BiV on amorphous SiO2 | ML-r2SCAN (remark: a learned potential made the glass; this method failed a lab check) | effective work function: 4.15 eV
a-SiO2 with a Ti3Sb metal gate | ML-r2SCAN (remark: a learned potential made the glass; this method failed a lab check) | effective work function: 4.01 eV
a-ZrO2 with a crystalline Lu metal gate, with 4.5 interfacial O atoms per nm² | ML-r2SCAN (remark: a learned potential made the glass; this method failed a lab check) | effective work function: 3.45 eV
a-HfO2 with a crystalline MoTa metal gate | ML-r2SCAN (remark: a learned potential made the glass; this method failed a lab check) | effective work function: 3.89 eV
a-ZrO2 with an IrSc metal gate | ML-r2SCAN (remark: a learned potential made the glass; this method failed a lab check) | effective work function: 3.72 eV
Ag3Al on amorphous Al2O3 | ML-r2SCAN (remark: a learned potential made the glass; this method failed a lab check) | effective work function: 3.96 eV
a-HfSiO4 with a crystalline NbTiN2 metal gate | ML-r2SCAN (remark: a learned potential made the glass; this method failed a lab check) | effective work function: 3.94 eV
a-SiO2 with a Ga3La metal gate | ML-r2SCAN (remark: a learned potential made the glass; this method failed a lab check) | effective work function: 3.29 eV
Re3Hf on amorphous Al2O3 with 4.5 O/nm² between them | ML-r2SCAN (remark: a learned potential made the glass; this method failed a lab check) | effective work function: 4.28 eV
a-HfSiO4 with a Be3W metal gate | ML-r2SCAN (remark: a learned potential made the glass; this method failed a lab check) | effective work function: 4.01 eV
a-HfO2 with a MnBa metal gate | ML-r2SCAN (remark: a learned potential made the glass; this method failed a lab check) | effective work function: 3.27 eV
a-Al2O3 with a largely disordered CuFe metal gate | ML-r2SCAN (remark: a learned potential made the glass; this method failed a lab check) | effective work function: 4.33 eV
Cd3Hf on amorphous Al2O3 | ML-r2SCAN (remark: a learned potential made the glass; this method failed a lab check) | effective work function: 3.74 eV
a-SiO2 with a Bi3Ti metal gate | ML-r2SCAN (remark: a learned potential made the glass; this method failed a lab check) | effective work function: 4.09 eV
a-HfO2 with an AgMn metal gate | ML-r2SCAN (remark: a learned potential made the glass; this method failed a lab check) | effective work function: 3.94 eV
AlCa on amorphous SiO2 | ML-r2SCAN (remark: a learned potential made the glass; this method failed a lab check) | effective work function: 2.97 eV
Pb3Co on amorphous SiO2 | ML-r2SCAN (remark: a learned potential made the glass; this method failed a lab check) | effective work function: 3.93 eV
largely disordered MgSr on amorphous HfO2 | ML-r2SCAN (remark: a learned potential made the glass; this method failed a lab check) | effective work function: 3.22 eV
largely disordered AlPd on amorphous ZrO2 | ML-r2SCAN (remark: a learned potential made the glass; this method failed a lab check) | effective work function: 3.82 eV
crystalline Ti3Pt on amorphous Al2O3 | ML-r2SCAN (remark: a learned potential made the glass; this method failed a lab check) | effective work function: 3.90 eV
a-HfO2 with a Cr3Cu metal gate | ML-r2SCAN (remark: a learned potential made the glass; this method failed a lab check) | effective work function: 3.92 eV
a-SiO2 with a Sn3Ir metal gate | ML-r2SCAN (remark: a learned potential made the glass; this method failed a lab check) | effective work function: 4.18 eV
MgSi on amorphous HfO2 with 4.5 O/nm² between them | ML-r2SCAN (remark: a learned potential made the glass; this method failed a lab check) | effective work function: 3.51 eV
a-HfO2 with a SrNb metal gate | ML-r2SCAN (remark: a learned potential made the glass; this method failed a lab check) | effective work function: 3.24 eV
a-ZrO2 with an AuTi metal gate | ML-r2SCAN (remark: a learned potential made the glass; this method failed a lab check) | effective work function: 3.89 eV
largely disordered Lu on amorphous HfO2 with 4.5 O/nm² between them | ML-r2SCAN (remark: a learned potential made the glass; this method failed a lab check) | effective work function: 3.38 eV
a-Al2O3 with an Ag3Zn metal gate | ML-r2SCAN (remark: a learned potential made the glass; this method failed a lab check) | effective work function: 3.98 eV
a-Al2O3 with a ZnIr metal gate | ML-r2SCAN (remark: a learned potential made the glass; this method failed a lab check) | effective work function: 4.10 eV
a-Al2O3 with a La3Pd metal gate | ML-r2SCAN (remark: a learned potential made the glass; this method failed a lab check) | effective work function: 3.40 eV
a-SiO2 with a HfPt metal gate | ML-r2SCAN (remark: a learned potential made the glass; this method failed a lab check) | effective work function: 3.87 eV
a-SiO2 with a ReTi metal gate | ML-r2SCAN (remark: a learned potential made the glass; this method failed a lab check) | effective work function: 3.80 eV
PtRe on amorphous ZrO2 | ML-r2SCAN (remark: a learned potential made the glass; this method failed a lab check) | effective work function: 4.63 eV